Estimates, from a fitted model

For each compound: ML-estimated band gap [eV]; ML-estimated formation enthalpy [eV per atom]; ML-estimated ion-clamped dielectric constant; ML-estimated volume per atom [Å³]
K$_{3}$Se, 1.70 -0.95 4.1 45.9
Mn$_{0.95}$Zn$_{0.05}$F$_{2}$, 9.06 -2.94 2.2 13.01
Er$_{2}$Se$_{1.5}$S$_{1.5}$O$_{9}$, 4.79 -2.29 3.0 14.43
NaNiBr3(H2O)2, 3.43 -1.08 3.0 15.77
Zn$_{0.95}$Mn$_{0.05}$Se, 2.74 -0.85 6.1 22.8
BeHgSe$_{4}$Si, 2.33 -0.58 7.0 22.9
LiMoBO5, 3.53 -2.29 3.4 11.80
Cl$_{6}$HoK$_{2}$Rb [Fm$\bar{3}$m], 6.60 -2.43 2.5 32.5
Li2Ho2GeO6, 5.67 -3.00 3.4 11.64
Na$_{2}$O$_{19}$S$_{4}$Ta$_{4}$, 4.13 -2.23 3.4 13.94
SrTe4GeAg2, 0.83 -0.55 10 30.2
FeSi$_{0.9}$Ge$_{0.1}$, 0.19 -0.37 30 11.40
Nb$_{2}$Se$_{9}$Sr$_{3}$, 1.32 -1.36 8 26.0
CuFeInTe$_{4}$, 0.41 -0.25 13 27.9
Sr2GdMoO6, 1.22 -3.00 4.7 14.11
Na2Gd2Sb2Se9, 1.24 -1.06 9 26.3